Sr2YAlO5 (P21/c), at 300 K | ML-DFT-r2SCAN | isotopically pure κph 2.21 W m-1 K-1
Na2In2B2TeO10 (Pnna), at 300 K | ML-DFT-r2SCAN | isotopically pure κph 2.83 W m-1 K-1
cubic TaInPb2O6 (Im-3m) | ML-DFT-r2SCAN | average LTC at 300 K excluding isotope scattering, from r2SCAN Boltzmann transport calculations 1.82 W m-1 K-1
KGaO2 (Pna21) | ML-DFT-r2SCAN | average LTC at 300 K excluding isotope scattering, from r2SCAN Boltzmann transport calculations 2.03 W m-1 K-1
ZrCl3 (R-3m), at 300 K | ML-r2SCAN+rVV10 | isotopically pure κph 2.46 W m-1 K-1
trigonal FeGa2Se4 (P-3m1), for T = 300 K | ML-r2SCAN+rVV10 | isotopically pure κph 4.6 W m-1 K-1
monoclinic RhSi3P3 (P21) | ML-DFT-r2SCAN | average LTC at 300 K excluding isotope scattering, from r2SCAN Boltzmann transport calculations 29.6 W m-1 K-1
monoclinic Cs2K2La3BiS8 (P2/m), temperature: 300 | ML-r2SCAN+rVV10 | average LTC at 300 K excluding isotope scattering, from r2SCAN Boltzmann transport calculations 1.53 W m-1 K-1
hexagonal MgAuF6 (P-62m), for T = 300 K | ML-DFT-r2SCAN | isotopically pure κph 4.7 W m-1 K-1
tetragonal Na2CaBiH (P4/mmm), for T = 300 K | ML-DFT-r2SCAN | isotopically pure κph 2.12 W m-1 K-1
trigonal Ca6Te7 (P-3m1), temperature: 300 | ML-r2SCAN+rVV10 | average LTC at 300 K excluding isotope scattering, from r2SCAN Boltzmann transport calculations 2.69 W m-1 K-1
SrBiF5 (Pbcm), at 300 K | ML-DFT-r2SCAN | isotopically pure κph 1.31 W m-1 K-1
tetragonal LiTaN2 (I-42d), for T = 300 K | ML-DFT-r2SCAN | isotopically pure κph 19.2 W m-1 K-1
orthorhombic CsCuNpTe3 (Cmcm) | ML-r2SCAN+rVV10 | average LTC at 300 K excluding isotope scattering, from r2SCAN Boltzmann transport calculations 1.52 W m-1 K-1
orthorhombic Al2MoO6 (Pna21), for T = 300 K | ML-DFT-r2SCAN | isotopically pure κph 5.6 W m-1 K-1
hexagonal Sr2CaCdS2O2 (P63mc), for T = 300 K | ML-DFT-r2SCAN | isotopically pure κph 3.5 W m-1 K-1
monoclinic Cs2TiO3 (C2/c) | ML-DFT-r2SCAN | average LTC at 300 K excluding isotope scattering, from r2SCAN Boltzmann transport calculations 1.17 W m-1 K-1
rhombohedral Rb4ZnP2 (R-3m), for T = 300 K | ML-DFT-r2SCAN | isotopically pure κph 1.02 W m-1 K-1
tetragonal LiMgNiFeO4 (I-4m2), for T = 300 K | ML-r2SCAN+U | isotopically pure κph 16.1 W m-1 K-1
tetragonal ZnCr5S8 (I-4m2) | ML-r2SCAN+rVV10 | average LTC at 300 K excluding isotope scattering, from r2SCAN Boltzmann transport calculations 14.1 W m-1 K-1
orthorhombic Sr2AlSbS5 (Cmc21) | ML-DFT-r2SCAN | average LTC at 300 K excluding isotope scattering, from r2SCAN Boltzmann transport calculations 1.25 W m-1 K-1
monoclinic Hg2S5 (C2/m), temperature: 300 | ML-r2SCAN+rVV10 | average LTC at 300 K excluding isotope scattering, from r2SCAN Boltzmann transport calculations 1.08 W m-1 K-1
monoclinic K3FeS3 (P21/c), for T = 300 K | ML-r2SCAN+rVV10 | isotopically pure κph 0.64 W m-1 K-1
orthorhombic Mo3As2W3S16 (Fmmm), temperature: 300 | ML-r2SCAN+rVV10 | average LTC at 300 K excluding isotope scattering, from r2SCAN Boltzmann transport calculations 18.6 W m-1 K-1
trigonal KMnCrF6 (P-31c), for T = 300 K | ML-r2SCAN+U | isotopically pure κph 1.84 W m-1 K-1
tetragonal Ba3SrTh8B8O32 (I4/mmm), for T = 300 K | ML-DFT-r2SCAN | isotopically pure κph 2.94 W m-1 K-1
RbIn4P3Te2 (I-4m2), temperature: 300 | ML-r2SCAN+rVV10 | average LTC at 300 K excluding isotope scattering, from r2SCAN Boltzmann transport calculations 2.05 W m-1 K-1
monoclinic Zn3GaAg3PtS8 (P21), temperature: 300 | ML-r2SCAN+rVV10 | average LTC at 300 K excluding isotope scattering, from r2SCAN Boltzmann transport calculations 1.34 W m-1 K-1
monoclinic ZrGa6Ge3S14 (P21), for T = 300 K | ML-DFT-r2SCAN | isotopically pure κph 2.19 W m-1 K-1
trigonal BiSnSbO6 (P312), for T = 300 K | ML-DFT-r2SCAN | isotopically pure κph 5.6 W m-1 K-1
orthorhombic Be2SeS (Pna21), for T = 300 K | ML-DFT-r2SCAN | isotopically pure κph 55 W m-1 K-1
orthorhombic Ga(MoO3)Cl (Pnma), for T = 300 K | ML-DFT-r2SCAN | isotopically pure κph 8.6 W m-1 K-1